Output of a DFT surrogate for real and hypothetical materials (not first-principles results):

Compound, Space group, System, Theory, Work function Φ [eV]
monoclinic Zn4Cd4CuNi3 (10-2) surface, Pm, -, ML-r2SCAN+rVV10, 4.37
Zr2Ge, I4/mmm, (105) surface, ML-DFT-r2SCAN, 3.68
Ta4Fe2V3, P-3m1, (11-20) surface, ML-DFT-r2SCAN, 4.61
Ti3Fe5P4, Pm, (100) surface, ML-DFT-r2SCAN, 3.96
tetragonal CoNi4Ge (102) surface, P4/mmm, -, ML-DFT-r2SCAN, 4.83
tetragonal ZnRh2CaSi (001) surface, P4/nmm, -, ML-DFT-r2SCAN, 2.91
InTiO, Cmc21, (310) surface, ML-DFT-r2SCAN, 3.79
antiperovskite AlTi3N (110) surface, -, -, ML-DFT-r2SCAN, 3.24